Estimates for ideal, clean interfaces

Crystal & Method & Remark & Result \\
\hline
Bi4Se3(0001)/Al(100) junction & surrogate r²SCAN+rVV10 & - & separation work 0.6 J m⁻² \\
Pm-3m LaMg(100) on P-3m1 MgI2(01-11) & surrogate r²SCAN+rVV10 & this method failed a lab check: work of separation & separation work 0.8 J m⁻² \\
TaAs2(10-1)/LiOH(001) junction & surrogate r²SCAN+rVV10 & this method failed a lab check: work of separation & separation work 0.3 J m⁻² \\
Cu3TaSe4(100)/SrO(100) junction & surrogate r²SCAN+rVV10 & - & separation work 0.9 J m⁻² \\
TiW(100) [bcc (100)]/LaCuO2(01-12) junction & surrogate r²SCAN+rVV10 & this method failed a lab check: work of separation & separation work 2.1 J m⁻² \\
CoSi(110)/Mg(10-10) junction & surrogate r²SCAN+rVV10 & - & separation work 1.9 J m⁻² \\
film of Y(0001) on Zr-terminated orthorhombic perovskite-type CaZrO3(010) & surrogate r²SCAN+rVV10 & this method failed a lab check: a work of adhesion's change between two substrates & ideal work of separation (W_sep) 1.9 J m⁻² \\
Pm-3n V3Sb(100) on C2/m NbAs2(20-1) & surrogate r²SCAN+rVV10 & - & separation work 3.1 J m⁻² \\
BaMgF4(010)/NaCl(110) junction & surrogate r²SCAN+rVV10 & - & separation work 0.6 J m⁻² \\
Pd4Se(001)/Ba2ZnN2(001) junction & surrogate r²SCAN+rVV10 & this method failed a lab check: work of separation & separation work 1.8 J m⁻² \\
film of La(001) on Sn-terminated 211 MAX-type Ti2SnC(0001) & surrogate r²SCAN+rVV10 & this method has passed no lab check, and failed one on pairs that react & ideal work of separation (W_sep) 2.6 J m⁻² \\
AgScO2(0001)/InGaO3(0001) junction & surrogate r²SCAN+rVV10 & - & separation work 2.3 J m⁻² \\
Rh2P(100)/ZrW2(111) junction & surrogate r²SCAN+rVV10 & - & separation work 6.1 J m⁻² \\
P4/mbm Mo3B2(110) on P-62m Pd2Si(10-10) & surrogate r²SCAN+rVV10 & - & separation work 4.2 J m⁻² \\
CuAu(101)/Li3As(10-11) junction & surrogate r²SCAN+rVV10 & this method failed a lab check: work of separation & separation work 1.3 J m⁻² \\
HfTe3(001)/RbCaF3(100) junction & surrogate r²SCAN+rVV10 & this method failed a lab check: work of separation & separation work 0.2 J m⁻² \\
VN(100)/HfSiS(001) junction & surrogate r²SCAN+rVV10 & - & separation work 0.6 J m⁻² \\
NiTe2(0001)/cubic ZnS(110) junction & surrogate r²SCAN+rVV10 & this method failed a lab check: work of separation & separation work 0.3 J m⁻² \\
Im-3m Ta(100) on P21/c La2SiO5(100) & surrogate r²SCAN+rVV10 & this method failed a lab check: work of separation & separation work 1.7 J m⁻² \\
ZrMo2(110)/Ca2GeO4(010) junction & surrogate r²SCAN+rVV10 & this method failed a lab check: work of separation & separation work 1.8 J m⁻² \\
SrTl(110)/hexagonal YSi2(10-10) junction & surrogate r²SCAN+rVV10 & - & separation work 1.5 J m⁻² \\
Pt3Si(11-1)/BiTaO4(010) junction & surrogate r²SCAN+rVV10 & this method failed a lab check: work of separation & separation work 1.1 J m⁻² \\
NaTlO2(10-14)/SiO2(100) [P4_12_12] junction & surrogate r²SCAN+rVV10 & - & separation work 2 J m⁻² \\
Sr2Ta2O7(010)/CeO2(110) junction & surrogate r²SCAN+rVV10 & - & separation work 1.9 J m⁻² \\
P63/mmc AlTi4N3(0001) on Pnma Fe3C(010) & surrogate r²SCAN+rVV10 & - & separation work 4.9 J m⁻² \\
Ag(100)/TaNi2(112) junction & surrogate r²SCAN+rVV10 & - & separation work 2.6 J m⁻² \\
NiSi3P4(102)/MgWO4(110) junction & surrogate r²SCAN+rVV10 & - & separation work 0.8 J m⁻² \\
SrNbO3(010)/RuO2(101) junction & surrogate r²SCAN+rVV10 & - & separation work 3 J m⁻² \\
film of Ir(111) on calcite-type MgCO3(10−14) & surrogate r²SCAN+rVV10 & this method failed a lab check: a work of adhesion's change between two substrates & ideal work of separation (W_sep) 0.6 J m⁻² \\
Pmn21 WTe2(001) on R-3m Bi(01-12) & surrogate r²SCAN+rVV10 & - & separation work 0.3 J m⁻² \\
HfTe2(0001)/Pd3Sn(100) junction & surrogate r²SCAN+rVV10 & - & separation work 1.5 J m⁻² \\
TaAs(101)/Cu15Si4(110) junction & surrogate r²SCAN+rVV10 & - & separation work 2.9 J m⁻² \\